trigonal NaCsHfF6 (space group P-31c, trigonal); ML-r2SCAN; effective mass of a hole (m*_h): 25 m_0
orthorhombic Sr2Ac6Si6O23 (space group Pnma, orthorhombic); ML-r2SCAN; effective mass of a hole (m*_h): 9 m_0